Q: What does ML-HSE06 give for monoclinic TlAsO3 (P21/c, no. 14)?
A: The predicted band-gap energy is 4.3 eV.

Q: What does ML-r2SCAN give for the (110) surface of RbK3H4 (I4/mmm)?
A: The ionization potential is 3.7 eV.

Task: estimate the ML-r2SCAN+rVV10 result for a-SnSbTe (atomic ratio Sn:Sb:Te = 4:7:89) (remark: a learned potential made the glass).
Answer: ΔE_form 0.1 eV per atom

Task: estimate the ML-HSE06 result for La on Ba's site in Ba2La2O5 (Ima2) (remark: further charges may be stable).
Answer: (0/+) donor level above the valence band 3.8 eV